Machine-learning estimates, not calculations

With ML-predicted r2SCAN, we obtain for Cr atom at an interstitial site in charge state +2 in HfO2 (P21/c) (monoclinic) a migration barrier of 2.91 eV. Calculations on vacancy-mediated Nb_C (V_C partner) in charge state 0 in SiC (3C) with ML-estimated r2SCAN yield an energy barrier for diffusion (excluding formation) of 5.29 eV. With ML-predicted HSE06, we obtain for Ru atom at an interstitial site, q = +3 in TiO2 (rutile) a long-range migration barrier of 1.86 eV.